# A fitted model's guesses for real and hypothetical materials (not simulated directly)

In0.5625Al0.1875Ga0.25As0.5P0.5/InP interface, pseudomorphic on GaAs(110) / ML-HSE06+SOC (remark: this method failed a lab check) / hole barrier from the first layer into the second 0.07 eV
InP1−xSbx (x = 0.3125)/AlAs interface, pseudomorphic on InP(001) / ML-HSE06+SOC (remark: this method failed a lab check) / hole barrier from the first layer into the second 0.72 eV
In0.1875Al0.5625Ga0.25As0.9375Sb0.0625/Al0.6875Ga0.3125As0.3125P0.6875 interface, pseudomorphic on Ge(001) / ML-HSE06+SOC (remark: this method failed a lab check) / hole barrier from the first layer into the second 0.45 eV
InxGa1−xP (x = 0.125)/In0.875Ga0.125As0.5625P0.4375 interface, pseudomorphic on In0.625Al0.375As(001) / ML-HSE06+SOC (remark: this method failed a lab check) / hole barrier from the first layer into the second 0.11 eV
GaAs1−xPx (x = 0.1875)/HgxZn1−xS (x = 0.3125) interface, pseudomorphic on In0.3125Ga0.6875P(001) / ML-HSE06+SOC (remark: this method failed a lab check) / hole barrier from the first layer into the second 1.08 eV
InxGa1−xSb (x = 0.25)/Hg0.625Cd0.375S0.25Se0.75 interface, pseudomorphic on InAs(110) / ML-HSE06+SOC (remark: this method failed a lab check) / hole barrier from the first layer into the second 1.08 eV
In0.625Al0.375As/In0.0625Al0.9375As0.3125P0.6875 on Al0.375Ga0.625Sb(001) / ML-HSE06+SOC (remark: this method failed a lab check) / hole barrier from the first layer into the second 0.16 eV
Al0.125Ga0.875As0.5Sb0.5/In0.6875Ga0.3125As0.3125P0.6875 interface, pseudomorphic on GaSb(110) / ML-HSE06+SOC (remark: this method failed a lab check) / hole barrier from the first layer into the second 0.44 eV
In0.75Al0.25As0.75Sb0.25/In0.25Ga0.75As0.375P0.625 interface, pseudomorphic on GaAs(001) / ML-HSE06+SOC (remark: this method failed a lab check) / hole barrier from the first layer into the second 0.77 eV
AlAs1−xSbx (x = 0.625)/In0.875Ga0.125As0.0625P0.9375 interface, pseudomorphic on GaAs(001) / ML-HSE06+SOC (remark: this method failed a lab check) / hole barrier from the first layer into the second 0.69 eV
Al0.75Ga0.25As0.5625P0.4375/InxAl1−xP (x = 0.25) interface, pseudomorphic on GaAs(001) / ML-HSE06+SOC (remark: this method failed a lab check) / hole barrier from the first layer into the second 0.28 eV
In0.75Al0.25P/AlAs0.75Sb0.25 on Ge(110) / ML-HSE06+SOC (remark: this method failed a lab check) / hole barrier from the first layer into the second -0.45 eV
ZnO/AlxGa1−xN (x = 0.6875) interface, pseudomorphic on Al0.9375Ga0.0625N(0001) / ML-HSE06+SOC (remark: this method failed a lab check) / hole barrier from the first layer into the second 0.69 eV
InxGa1−xAs (x = 0.5)/Al0.0625Ga0.9375As0.625Sb0.375 interface, pseudomorphic on In0.125Ga0.875As(001) / ML-HSE06+SOC (remark: this method failed a lab check) / hole barrier from the first layer into the second -0.32 eV
In0.75Al0.25As0.5625P0.4375/Cd0.1875Mg0.8125Se on InP(001) / ML-HSE06+SOC (remark: this method failed a lab check) / hole barrier from the first layer into the second 1.28 eV
InxGa1−xAs (x = 0.125)/In0.25Al0.75As0.6875P0.3125 interface, pseudomorphic on GaAs(001) / ML-HSE06+SOC (remark: this method failed a lab check) / hole barrier from the first layer into the second 0.55 eV
InP/In0.0625Al0.375Ga0.5625As0.1875P0.8125 interface, pseudomorphic on GaAs(001) / ML-HSE06+SOC (remark: this method failed a lab check) / hole barrier from the first layer into the second 0.16 eV
In0.3125Ga0.6875Sb/Al0.1875Ga0.8125Sb on GaSb(110) / ML-HSE06+SOC (remark: this method failed a lab check) / hole barrier from the first layer into the second 0.22 eV
Ge/In0.3125Al0.375Ga0.3125As interface, pseudomorphic on InP(001) / ML-HSE06+SOC (remark: this method failed a lab check) / hole barrier from the first layer into the second 0.81 eV
InxAl1−xP (x = 0.125)/AlSb interface, pseudomorphic on Ge0.875Sn0.125(110) / ML-HSE06+SOC (remark: this method failed a lab check) / hole barrier from the first layer into the second -1.37 eV
In0.3125Ga0.6875As0.375Sb0.625/AlAs1−xSbx (x = 0.4375) interface, pseudomorphic on AlAs0.55Sb0.45(001) / ML-HSE06+SOC (remark: this method failed a lab check) / hole barrier from the first layer into the second 0.76 eV
Ge/ZnxCd1−xS (x = 0.8125) interface, pseudomorphic on Ge(001) / ML-HSE06+SOC (remark: this method failed a lab check) / hole barrier from the first layer into the second 1.88 eV
In0.1875Al0.4375Ga0.375As/InP1−xSbx (x = 0.3125) interface, pseudomorphic on GaAs(001) / ML-HSE06+SOC (remark: this method failed a lab check) / hole barrier from the first layer into the second -0.72 eV
In0.375Al0.625As/In0.5Al0.5As0.8125Sb0.1875 on InP(001) / ML-HSE06+SOC (remark: this method failed a lab check) / hole barrier from the first layer into the second -0.30 eV